Properties predicted by machine learning for possibly hypothetical materials:

We ran ML-r2SCAN+rVV10 and r2SCAN on Ag2BaGeTe2O2 (C2) and found that its highest longitudinal piezoelectric constant e is 0.5 C/m².
We ran ML-DFT (r2SCAN) on Sc2Pd3Al (Cmmm) and found that its imaginary part of the interband dielectric function at 1.5 eV is 10.
We ran ML-DFT (r2SCAN) on Co7Se8 (P3_121) and found that its Debye temperature from the mean lattice vibrational frequency is 333 K.
When ZnMg2O3 (Cmc2_1) is calculated with ML-DFT (r2SCAN), the largest phonon band gap is 19 cm^-1.
When CdAsGe (I212121) is calculated with ML-DFT (r2SCAN), the magnetic moment is 0.00 μ_B/atom.
We ran ML-r2SCAN shifted to the HSE06 gap on Al2NiO4 (Fd-3m) and found that its ideal solar cell efficiency for a 0.5 μm thick absorber with direct absorption only is 0 %.
We ran ML-DFT (r2SCAN) on PdP2O6 (Pmna) and found that its sum of IR intensities is 7479 km/mol.
We ran ML-DFT (r2SCAN) on GaLaBa2S5 (Cmc2_1) and found that its hole mass parallel to the c-axis is 3 mₑ.
When NiAs12Pd3 (Pnma) is calculated with ML-r2SCAN+rVV10, the phonon free energy F_ph(50 K) is 31 meV atom⁻¹.
When Co6Si (R-3m) is calculated with ML-DFT (r2SCAN), the highest plasma frequency ω_p in any direction is 6.2 eV.
We ran ML-DFT (r2SCAN) on ZnMg2SrO4 (Cmmm) and found that its V/N is 11 A^3/atom.
We ran ML-DFT (r2SCAN) on IrMgAcO6 (P312) and found that its L* (CIELAB colour) is 63.
When Ti2In2Ga2AuF (P-3m1) is calculated with ML-DFT (r2SCAN), the imaginary part of the interband dielectric function at 0.5 eV is 51.
We ran ML-r2SCAN+rVV10 and r2SCAN on Cd2Si2AsP3 (P1) and found that its intensity of the strongest IR band is 573 km/mol.
When Ca8Ba2Cl17F35 (C2/c) (temperature: 300 K) is calculated with ML-DFT (r2SCAN), the percentage of lattice thermal conductivity from wave-like tunnelling is 44.
We ran ML-r2SCAN shifted to the HSE06 gap on Ga2Ba3GeO8 (P-3m1) and found that its Abbe value is 39.